At the ML-r²SCAN+U level, LuNiO3 (space group Pnma) shows a B of 195 GPa.
At the ML-r2SCAN level, MgPd8P2 (space group C2/m) shows a B of 153 GPa.
At the ML-r2SCAN level, As1 Se2 Si1 Y4 (space group #10) shows a B of 77 GPa.
According to ML-r2SCAN, Al9 Mg1 Pd3 (space group #12) has a B of 110 GPa.
According to ML-r2SCAN, Co2 Cu1 Sc1 (space group #63) has a B of 135 GPa.
At the ML-r2SCAN level, Ba1 Cu3 Pt2 (space group #65) shows a B of 118 GPa.
According to ML-r2SCAN, CoSnSi2 (space group P-3) has a B of 103 GPa.
At the ML-r2SCAN level, Ta2Co3Pd3 (space group Pmmm) shows a B of 226 GPa.
According to ML-r2SCAN, Ag1 Au1 O4 Pt1 (space group #74) has a B of 122 GPa.
According to ML-r2SCAN, Ni4 Si1 Zn3 (space group #229) has a B of 183 GPa.
At the ML-r2SCAN level, Co1 V3 Zr2 (space group #166) shows a B of 156 GPa.
According to ML-r²SCAN+U, Ba1 Co1 O10 Si4 (space group #130) has a B of 84 GPa.
At the ML-r2SCAN level, Au4 La1 Pt2 Sm3 Zn1 (space group #47) shows a B of 95 GPa.
According to ML-r2SCAN, Hf1 Ni1 Pt2 Si3 Zr2 (space group #38) has a B of 186 GPa.
At the ML-r2SCAN level, Ba2Ge3O8 (space group P21/c) shows a B of 53 GPa.
According to ML-r2SCAN, As2 Ni2 V1 (space group #139) has a B of 127 GPa.